Surrogate-model predictions

| compound | symmetry | system | method | remark | result |
|---|---|---|---|---|---|
| zinc-blende GaAs | F-43m | Ti on Ga's site next to Zr on Ga's site | ML-predicted HSE06 | - | E_bind for n-type limit, EF = Ec (positive means attraction) 0.06 eV |
| rutile stannic oxide | P4₂/mnm, #136 | calcium atom occupying a tin lattice site neighboring an interstitial nitrogen atom | surrogate HSE06 | - | E_bind for EF = Ev + Eg/2 (positive means attraction) 2.53 eV |
| tungstenite (tungsten disulphide) | P6₃/mmc, #194 | molybdenum atom occupying a tungsten lattice site neighboring a titanium atom occupying a tungsten lattice site | ML-predicted HSE06 | shallow levels aren't counted | trap level Et − Ev (-/2-) 0.7 eV |
| cubic boron monoarsenide | F4̄3m, #216 | lithium atom occupying a boron lattice site neighboring an interstitial nitrogen atom | estimated HSE06 | - | E_bind for Li_B⁰ + Nᵢ⁰ -> (Li_B–Nᵢ)⁰ (positive means attraction) 1.44 eV |